At the ML-r2SCAN+rVV10 level, R-3m Sb2Te3(0001) on P4mm BaTiO3(100) (remark: this method failed a lab check) shows an ideal work of separation (W_sep) of 0.38 J/m^2.
According to ML-r2SCAN+rVV10, ZrS(001) on a rhombohedral Al2O3(01-12) substrate (remark: this method failed a lab check) has an ideal work of separation (W_sep) of 0.74 J/m^2.